{"formula": "fcc Ag", "case": "isolated Ba impurity", "xc": "ML-r²SCAN", "heat of solution from its element [eV]": 1.05}